Estimated by a model fitted to DFT

- α-Al2O3, Be_Al-Nb_Al complex: estimated HSE06 binding energy (Fermi level at mid-gap) 0.98 eV
- rutile TiO2 (P42/mnm), complex of a Be_Ti substitution and tungsten in place of one titanium atom: estimated HSE06 energy released by the reaction Be_Ti(-2) + W_Ti(+2) → Be_Ti–W_Ti(0) 0.45 eV
- ceria (CeO2) (Fm-3m), lithium on the cerium site beside a C_O substitution: ML-estimated HSE06 binding energy (positive if they attract) (between neutral defects) 5.96 eV
- wurtzite GaN (P63mc), Cu interstitial next to the Ti-on-Ga substitution: estimated HSE06 complex binding energy with E_F at mid-gap -0.16 eV
- wurtzite AlN (P63mc), single Ta atom replacing Al and substitutional Mn on the Al site side by side: estimated HSE06 binding energy (positive if they attract) (Mn_Al(-1) + Ta_Al(0) → Mn_Al–Ta_Al(-1)) 0.47 eV
- monoclinic ZrO2, Ba_Zr-Ti_Zr pair: estimated HSE06 charge-conserving binding energy for Ba_Zr(-2) + Ti_Zr(0) → Ba_Zr–Ti_Zr(-2) 0.68 eV
- zinc-blende CdTe, 1NN complex of one Ag atom in place of a host Cd atom with the F-on-Te substitution: ML-predicted HSE06 binding energy, neutral complex from neutral partners 1.97 eV
- monoclinic HfO2, first-neighbour pair formed by one Se atom in place of a host O atom and the Mn_Hf substitutional defect: surrogate HSE06 binding energy of the +5 complex 1.68 eV
- quartz (SiO2) (P3221), interstitial Cu next to interstitial F: ML-HSE06 defect-pair binding energy for Cu_i(-1) + F_i(-1) → Cu_i–F_i(-2) -0.33 eV
- SiGe, ordered as zinc blende (the real alloy is random), P-on-Si substitution and the Mg_Ge substitutional defect on neighbouring sites: ML-HSE06 pair binding energy (Mg_Ge(-2) + P_Si(+1) → Mg_Ge–P_Si(-1)) 1.23 eV
- zinc-blende GaAs (F-43m), Se_As substitution paired with a Si_Ga substitution: ML-HSE06 neutral complex dissociation energy -0.1 eV
- silicon, substitutional Ni on the Si site directly beside interstitial Si: ML-predicted HSE06 binding energy (Fermi level at mid-gap) 2.35 eV